Estimates from a network trained on simulations for materials that may not exist (not simulated directly)

We ran ML-r²SCAN on Sr<sub>2</sub>SiO<sub>4</sub> (strontium orthosilicate) [#123] and found that its ion-clamped dielectric constant (r²SCAN) is 3.38.

We ran ML-r²SCAN on Ag<sub>2</sub>P<sub>2</sub>S<sub>6</sub> [#14] and found that its optical permittivity ε<sub>opt</sub> is 5.75.

We ran ML-HSE06 on SrS<sub>2</sub>O<sub>7</sub> (strontium disulfate) [#2] and found that its optical permittivity ε<sub>opt</sub> is 2.12.

We ran ML-HSE06 on Al<sub>2</sub>CoSe<sub>4</sub> [#82] and found that its optical permittivity ε<sub>opt</sub> is 5.76.

When AlO<sub>8</sub>RbSe<sub>2</sub> [#164] is calculated with ML-HSE06, the optical permittivity ε<sub>opt</sub> is 2.46.

When CsMnNaO<sub>7</sub>P<sub>2</sub> [#36] is calculated with ML-HSE06, the optical permittivity ε<sub>opt</sub> is 2.43.

We ran ML-HSE06 on Ba<sub>2</sub>Lu<sub>2</sub>O<sub>5</sub> [#46] and found that its optical permittivity ε<sub>opt</sub> is 3.56.

We ran ML-r²SCAN on CaSTeZn [#156] and found that its ion-clamped dielectric constant (r²SCAN) is 5.67.

We ran ML-HSE06 on Be<sub>5</sub>Cd<sub>3</sub>Mg<sub>2</sub>Se<sub>10</sub> [#8] and found that its optical permittivity ε<sub>opt</sub> is 5.48.

When ZnMn3F8 [C222] is calculated with ML-r2SCAN+U and HSE06, the optical permittivity ε<sub>opt</sub> is 2.20.

We ran ML-HSE06 on Al<sub>2</sub>S<sub>4</sub>Te [#87] and found that its optical permittivity ε<sub>opt</sub> is 6.31.

When Ba12Al14O33 [I-4] is calculated with ML-HSE06, the optical permittivity ε<sub>opt</sub> is 2.87.